Machine-learning estimates

ordered Mg0.2Zn0.8S in R3m, no. 160 by ML-r2SCAN+rVV10 and r2SCAN -> maximum polar LO phonon wavenumber 416 cm⁻¹
PtNi2O4 in Pbam, no. 55 by ML-r2SCAN -> maximum polar LO phonon wavenumber 659 cm⁻¹
PdF2 in P4_2/mnm, no. 136 by ML-r2SCAN -> maximum polar LO phonon wavenumber 484 cm⁻¹
C2H8Cu2Cl6LiNO in Cmcm, no. 63 by ML-r2SCAN+rVV10 and r2SCAN -> maximum polar LO phonon wavenumber 3651 cm⁻¹